Output of a DFT surrogate for materials that may not exist (not simulated directly).

Calculations on the (0001) surface plane of La2O33Se17 in R-3m (from the bulk band edges) with ML-HSE06 hybrid DFT yield an E_vac − E_VBM of 6.70 eV.

With ML-r2SCAN meta-GGA, we obtain for the (001) surface plane of F7PaPb in P21/m (from the bulk band edges) an E_vac − E_VBM of 8.57 eV.

With ML-HSE06 hybrid DFT, we obtain for the (10-3) surface plane of N6Ta3Y in P21/m (from the bulk band edges) an E_vac − E_VBM of 5.88 eV.

Calculations on the (01-1) surface plane of Mg2Na2O11Si4 in P-1 (from the bulk band edges) with ML-HSE06 hybrid DFT yield an E_vac − E_VBM of 7.88 eV.

Calculations on the (114) surface plane of CaF2O2Sr2 in I4/mmm (from the bulk band edges) with ML-HSE06 hybrid DFT yield an E_vac − E_VBM of 4.30 eV.

With ML-HSE06 hybrid DFT, we obtain for the (01-15) surface plane of LaLiSe2 in R-3m (from the bulk band edges) an E_vac − E_VBM of 5.40 eV.

Calculations on the (10-1) surface of SrBiO3 in P21/c (from the bulk band edges) with ML-r2SCAN meta-GGA yield an E_vac − E_VBM of 4.63 eV.

Calculations on the (001) surface plane of O4SeSn in Pnma (from the bulk band edges) with ML-HSE06 hybrid DFT yield an E_vac − E_VBM of 7.77 eV.